Estimates for ideal, clean interfaces

## rock salt-type BaO (001)–Ir (111) interface
estimated r2SCAN+rVV10 results
remark: this method failed a lab check: a work of adhesion's change between two substrates
interface separation energy: 0.95 J/m²